However they are worded, all statements below give machine-learned estimates of the named method's results, not calculations or measurements. Some random noise has been added.

The surrogate HSE06 result for the defect binding energy (pair and separate parts all uncharged, positive means bound) of the nearest-neighbour pair of an interstitial F atom and one Cr atom in place of a host Zr atom in ZrO2 (P21/c) is about 1.70 eV.
The pair binding strength (energy by which the neutral pair lies below its separate neutral constituents) that surrogate HSE06 assigns to the P-on-O substitution immediately neighbouring an extra Sc atom between lattice sites in fluorite CeO2 is about 2.10 eV.
The value we adopt for the surrogate HSE06 incremental interstitial binding energy of C at an interstitial site held at a dopant-vacancy complex of composition B2V in germanium (remark: all defects neutral) is 4.3 eV.
The surrogate r2SCAN number for the film-substrate work of separation (including relaxation, with the impurity remaining on the surface where it is more stable) of Al(111) on MgB-ended MgB2(10-14) (aluminium diboride structure) with 1.1e15 atoms/cm² of F between them (remark: not checked against measurements) is 0.5 J/m².
Result for the Zn/SiGe(001) heterointerface hosting a single Ti interstitial (remark: an idealized interface), surrogate r2SCAN level, segregation energy (minimum dopant energy over interface sites minus its energy within the semiconductor): -1.87 eV.
This section concerns monolayer MoTe2 containing one Nb atom adsorbed on the sheet and a single O adatom as nearest neighbours, whose association energy (energy released on pairing, with all species neutral) in surrogate HSE06 is 1.23 eV.
With surrogate HSE06, the defect binding energy (pair and separate parts all uncharged, positive means bound) for the nearest-neighbour pair of substitutional Sc on the Ge site and Ga at a site normally held by Ge in SiGe, ordered as zinc blende (the real alloy is random) is 0.59 eV.
Surrogate r2SCAN predicts the solute segregation energy (energy with the dopant at its preferred interface site less that with it in the semiconductor) for a single P atom replacing Si at the Si(111) face beneath a layer of Pb (remark: an idealized interface) to be -0.9 eV.
Result for a defect pair in Si with Ba on a host lattice site next to substitutional Fe, surrogate HSE06 level, neutral-pair binding energy (positive when the pair is more stable than its separate neutral parts): 1.9 eV.
The defect binding energy (pair and separate parts all uncharged, positive means bound) that surrogate HSE06 assigns to the nearest-neighbour pair of a single Cl interstitial and the V_B defect in BN (P63/mmc) is about 4.8 eV.
For Li at an interstitial site added to a vacancy decorated with four N on adjacent substitutional sites in Ge (remark: all defects neutral), the interstitial trapping energy at the surrogate HSE06 level of theory is about 2.1 eV.
The entry for Sr at a site normally held by Si and B occupying one Si site side by side in SiC (F-43m) records the surrogate HSE06 pairing energy (isolated neutral defects minus neutral pair, positive if bound) as 0.71 eV.
Method: surrogate r2SCAN+rVV10; property: relaxed work of separation; structure: CuAu(101)/rutile-type ZnF2(110) with a sheet density of 1.1e15 F atoms per cm² between film and substrate (remark: this method failed a lab check: a work of adhesion's change between two substrates); value: 1.0 J/m².
With exchange and correlation described by surrogate r2SCAN, the relaxed film-substrate work of separation for the Ni(111)/zircon-type HfSiO4(100) interface with 8.9e14 Cl atoms per square centimetre (remark: not checked against measurements) is 0.11 J/m².
The surrogate HSE06 data give the pair binding energy for Na occupying one Si site immediately neighbouring a single Co interstitial in Si (Fd-3m) (remark: all defects neutral) as 2.59 eV.
For Ge (Fd-3m) with Hf on the Ge sublattice sitting right next to Mo at an interstitial site, the association energy (energy released on pairing, with all species neutral) expected from surrogate HSE06 is 1.6 eV.
[surrogate HSE06] The defect binding energy (pair and separate parts all uncharged, positive means bound) for the 1NN complex of substitutional H on the As site with vanadium occupying one Ga site in GaAs is 1.2 eV.
With exchange and correlation described by surrogate HSE06, the neutral-pair binding energy (positive when the pair is more stable than its separate neutral parts) for a vacant O site next to the Fe interstitial in polar orthorhombic HfO2 is about 1.39 eV.
